Approximate values from a learned model (not first-principles results).

ML-r2SCAN predicts that V$_{4}$Ga$_{2}$C$_{3}$ (space group P$\bar{6}$m2) has a predicted energy gap of 0.0 eV.